Estimates, from a fitted model

Columns: ML-estimated energy gap [electron volts]; ML-estimated volume per atom [Å³]; ML-estimated Debye θ [K]; ML-estimated coefficient of thermal conductivity [W/(m K)]; ML-estimated highest phonon frequency [cm⁻¹]
Cs3LaHg3S6 | 2.6 30.7 152 0.39 340
BiH2BrO5 | 3.7 13.13 239 0.9 2000
Co3Sb2O7 | 2.4 11.56 429 3.9 720
SiAg2S6Sb2 | 2.0 22.7 198 0.45 530
EuMn0.04Cd1.96Sb2 | 0.49 29.6 180 1.9 150
Ca2SrCrO6 | 2.0 14.42 410 2.7 850
Ba4Yb0.06Fe1.94S4I5 | 1.8 32.6 176 0.9 340
CoTeBr | 1.3 24.1 181 2.6 270
Sb2Te2Se0.8O0.2 | 0.43 29.6 175 0.68 240
Mn2SiTe2S2 | 1.9 24.2 207 1.3 530
K0.75Li2.25B6IO10 | 6.0 11.98 472 2.6 1500
VGd(SO4)2 | 2.9 12.61 378 2.4 1200
Sr2GaAgSe4 | 2.0 26.0 220 0.71 250
MnFeO2 | 2.7 10.83 457 5.2 460
Ag3YCl0.06Br5.94 | 3.0 28.3 128 0.30 210
ScMn2O4 | 2.0 11.40 502 4.4 670
Hg8RuS8 | 1.3 23.5 148 0.64 350
K0.01Rb0.99MgCl3 | 8.2 25.6 255 1.3 340
Sr4InAgSe6 | 2.2 27.4 217 0.65 220
CsAs3(WO6)2 | 3.2 15.38 283 1.8 1000
CrC3O3 | 2.7 14.82 367 6.2 2100
Al2HgS3.3O0.7 | 3.0 20.9 269 1.2 640
Ca(LaO2)2 | 5.2 15.76 393 2.4 570
Zn0.9Cu0.1S | 2.8 19.43 334 5.5 340
Na2ZrPbS4 | 1.8 22.6 263 1.1 320
AgAlS4Zn2 | 3.2 20.3 310 1.7 450
HgCr1.9Al0.1S4 | 1.4 19.11 245 2.2 410
K3CrCo2O6 | 1.5 16.08 294 2.1 820
Ba0.62Sr0.38Si2 (Pnma) | 1.3 26.7 315 1.7 470
Ga1.4Al0.6Te3 | 1.2 31.2 196 1.5 350
ZrTl4Sn12Te9Se7 | 0.44 30.2 168 0.43 160
Nd4Se0.75S2.25N2 | 1.9 22.7 267 2.3 480